Estimates, from a fitted model

For each compound: ML-estimated static dielectric constant; ML-estimated volume per atom [Å³]
NaNiH3 (Pnma): 15.2 8.11
Au3ErO10Zn4: 12.1 12.52
CsNaHfO3: 12.2 16.83
Eu0.84Ba0.16O: 26.4 17.59
BaZrTa2O8: 76 14.10
SrHf0.51Ti0.49O3: 60 12.80
ZnAlZrO4(OH) (P21/c): 13.1 10.12
ErAlS3 (Pna21): 13.5 21.2